Machine-learning estimates, not calculations

hexagonal La2O3, empty O lattice site and C on the O sublattice side by side by ML-predicted HSE06 => complex binding energy, C_O(-2) + v_O(-2) → C_O–v_O(-4) -0.2 eV
zinc-blende InP (F-43m), first-neighbour pair formed by Fe occupying one In site and Ba occupying one In site by surrogate HSE06 => binding energy (positive if they attract) (Fermi level at the conduction band's bottom) -0.12 eV
zinc-blende GaP, interstitial Mn immediately neighbouring one Te atom in place of a host P atom by ML-estimated HSE06 => binding energy (attraction positive) for Te_P(+1) + Mn_i(-1) → Te_P–Mn_i(0) 0.51 eV
zinc-blende GaAs, first-neighbour pair formed by one Cl atom in an interstitial position and an empty Ga lattice site by ML-HSE06 => pair binding energy for a Fermi level at mid-gap 2.06 eV
β-Ga2O3, Mn substituting for Ga and substitutional Zr on the Ga site on neighbouring sites by ML-HSE06 => binding energy (positive if they attract) (Fermi level at the host's own trapped hole's level) -0.6 eV
diamond, interstitial O beside S replacing a C atom by ML-HSE06 => binding energy of the complex formed via S_C(+1) + O_i(-2) → S_C–O_i(-1) 4.49 eV
bromellite (beryllium oxide), Mg substituting for Be next to an interstitial vanadium atom by ML-predicted DFT-HSE06 => binding energy (positive if they attract) (between neutral defects) 0.84 eV
3C-SiC, nearest-neighbour pair of the Mg_Si substitutional defect and B at a site normally held by Si by surrogate HSE06 => binding energy for B_Si(0) + Mg_Si(+1) → B_Si–Mg_Si(+1) 0.77 eV
wurtzite GaN (P63mc), vacancy of Ga next to interstitial vanadium (V, which isn't a vacancy) by estimated HSE06 => complex binding energy for Fermi energy at the valence band edge (> 0 is attractive) 2.44 eV
beta-Si3N4 (P63/m), P on N's site next to P on Si's site by surrogate HSE06 => fixed-charge binding energy for P_N(0) + P_Si(-3) → P_N–P_Si(-3) 1.76 eV
anatase TiO2, nearest-neighbor pair of a Mn_i interstitial and a H interstitial by surrogate HSE06 => pair binding energy (H_i(+1) + Mn_i(+2) → H_i–Mn_i(+3)) -0.06 eV
polar orthorhombic HfO2 (Pca21), Fe at a site normally held by Hf adjacent to Mg on the Hf sublattice by ML-HSE06 => fixed-charge binding energy for Fe_Hf(0) + Mg_Hf(-2) → Fe_Hf–Mg_Hf(-2) 0.27 eV
bulk 2H-MoS2, complex of Al on the Mo sublattice and the Ta_Mo substitutional defect at nearest-neighbour separation by ML-estimated HSE06 => binding energy (positive if they attract) (Al_Mo(-1) + Ta_Mo(-1) + h⁺ → Al_Mo–Ta_Mo(-1)) -0.12 eV
wurtzite AlN (P63mc), Sn_Al substitutional defect paired with the V_Al defect at nearest-neighbour distance by surrogate HSE06 => binding energy (positive if they attract) (Sn_Al(+1) + v_Al(-1) → Sn_Al–v_Al(0)) 1.05 eV
HfZrO4 (Pc), complex of substitutional Sc on the Zr site and W on the Zr sublattice at nearest-neighbour separation, an ordered alloy by surrogate HSE06 => reaction energy gain for Sc_Zr(0) + W_Zr(+2) → Sc_Zr–W_Zr(+2) 0.15 eV
zinc-blende SiGe, complex of an interstitial H atom and one Be atom in an interstitial position at nearest-neighbour separation, an ordered alloy by ML-predicted HSE06 => complex binding energy, Be_i(0) + H_i(+1) → Be_i–H_i(+1) 1.48 eV